Surrogate-model predictions

{"compound": "rhombohedral LaAlO3", "system": "Cd on Al's site next to interstitial Cu", "method": "ML-HSE06", "binding energy associated with Cd_Al(0) + Cu_i(+3) → Cd_Al–Cu_i(+3) [eV]": 0.29}
{"compound": "silicon", "system": "nearest-neighbour configuration of interstitial Na and the Ni interstitial", "method": "surrogate HSE06", "defect-pair binding energy for Na_i(+1) + Ni_i(0) → Na_i–Ni_i(+1) [eV]": 0.06}
{"compound": "wurtzite AlN", "space_group": "P63mc", "system": "single As atom replacing Al paired with a vacancy left by a missing Al atom at nearest-neighbour distance", "method": "ML-predicted HSE06", "remark": "shallow levels aren't counted", "thermodynamic 0/-1 level above the valence band [eV]": 2.02}
{"compound": "β-Si3N4", "system": "Si substituting for N beside Ga replacing a Si atom", "method": "ML-predicted HSE06", "remark": "shallow levels aren't counted", "energy of the +2/+1 transition above the valence band top [eV]": 1.44}
{"compound": "InGaZnO4", "space_group": "P2/m", "system": "W on Zn's site next to interstitial Li, an ordered alloy", "method": "surrogate HSE06", "pair binding energy (W_Zn(+1) + Li_i(+1) + e⁻ → W_Zn–Li_i(+1)) [eV]": -0.14}
{"compound": "α-Al2O3", "system": "complex of an I atom occupying an O site and N in place of one O atom", "method": "ML-estimated HSE06", "defect-pair binding energy for I_O(+1) + N_O(+3) → I_O–N_O(+4) [eV]": 0.17}
{"compound": "4H-SiC", "system": "gallium in place of one silicon atom next to a nitrogen interstitial", "method": "ML-estimated HSE06", "binding energy (positive if they attract) (Ga_Si(-1) + N_i(0) → Ga_Si–N_i(-1)) [eV]": 0.07}
{"compound": "alpha-quartz GeO2", "space_group": "P3121", "system": "interstitial Ni atom immediately neighbouring Sb occupying one Ge site", "method": "ML-estimated HSE06", "binding energy evaluated at mid-gap [eV]": 0.3}
{"compound": "β-Ga2O3", "system": "Fe-on-Ga substitution and one Ta atom in place of a host Ga atom side by side", "method": "ML-HSE06", "defect-pair binding energy for Fe_Ga(-1) + Ta_Ga(+1) → Fe_Ga–Ta_Ga(0) [eV]": 0.66}
{"compound": "bixbyite In2O3", "system": "Ti_In substitution paired with a C_i interstitial", "method": "ML-estimated HSE06", "binding energy associated with Ti_In(+1) + C_i(+4) → Ti_In–C_i(+5) [eV]": -0.76}
{"compound": "monoclinic HfO2", "system": "Zr_Hf substitutional defect directly beside the I-on-O substitution", "method": "surrogate HSE06", "complex binding energy with E_F at the host's own trapped hole's level [eV]": -0.02}
{"compound": "monoclinic ZrO2", "system": "Na interstitial beside interstitial H", "method": "ML-HSE06", "remark": "shallow levels aren't counted", "E_C − ε(+2/0) [eV]": 1.48}